Estimates, from a fitted model

Table. ML-estimated forbidden gap [electron volts].
AlBiSe3 (R-3m, rhombohedral), 1.03
Eu0.549Na1.281Ta15O32, 0.56
NdV3O9, 2.65
Ga4HgS7 (Pc, monoclinic), 2.99
NaNdMo2O8, 3.86
CsLu2Ag3Se5, 1.77
Na0.5K0.5Zr2TiF11, 2.87
Er4S9SbSc, 1.68
CaAlCrO4, 3.32
Cs2Ti0.94Sn0.06F6, 5.64
Ba(SbF6)F, 6.43
Ba0.92Mg0.08S, 3.60
Co0.1Ru0.9S1.96, 1.14
Cu2CdGeS0.46Se3.54, 1.37
Eu1.5Sr0.5B5ClO9, 3.50
Ba2.7Sr0.3PN, 1.12